Calculated results with some random noise added

When a single Al vacancy immediately neighbouring Ca at a site normally held by Al in alpha-Al2O3 (space group R-3c) is calculated with approximate HSE06 (remark: Ca_Al–v_Al(+1) can rearrange into a lower defect; a lower state of Ca_Al–v_Al(+1) may be missing; Ca_Al–v_Al can rearrange into a lower defect; the host may rearrange around v_Al(+1); v_Al can rearrange into a lower defect), the fixed-charge binding energy for Ca_Al(0) + v_Al(+1) → Ca_Al–v_Al(+1) is 1.84 eV.
When F on O's site next to interstitial O in HfO2 (space group Pca21) is calculated with approximate HSE06 (remark: the host may rearrange around F_O–O_i(-3)), the pair binding energy (F_O(-1) + O_i(-2) → F_O–O_i(-3)) is 0.52 eV.